Estimates from a network trained on simulations for possibly hypothetical materials (not calculations)

| Crystal | Space group | Case | Theory | Ionisation energy [eV] |
|---|---|---|---|---|
| Y$_{2}$S$_{3}$(110) slab | Pnma | from the bulk band edges | ML-HSE06 | 5.98 |
| SrIn$_{2}$O$_{4}$(001) slab | P2$_{1}$/c | from the bulk band edges | ML-r2SCAN | 5.83 |
| Mn$_{14}$Sb$_{4}$P$_{6}$O$_{39}$(110) slab | P4/n | from the bulk band edges | ML-HSE06 | 6.25 |
| BaLi6SnSe2S4 | Cm | (10-2) surface, from the bulk band edges | ML-r2SCAN | 5.22 |
| BiHfSbO6 | P-31c | (0001) surface, from the bulk band edges | ML-r2SCAN | 5.44 |
| Ba$_{2}$CoBiBr$_{2}$O$_{4}$(031) slab | P2$_{1}$ | from the bulk band edges | ML-HSE06 | 6.11 |
| BaBe$_{2}$As$_{2}$(103) slab | I4/mmm | from the bulk band edges | ML-r2SCAN | 3.80 |
| C9H6CrO3 | P21/m | (001) surface, from the bulk band edges | ML-HSE06 | 5.95 |